At the ML-r2SCAN meta-GGA level, La1 Na1 O4 Si1 in Pnma shows a modulus of rigidity (G) of 39.9 GPa. According to ML-r²SCAN+U, Ba1 Cu2 O4 in P2/m has a modulus of rigidity (G) of 23.7 GPa.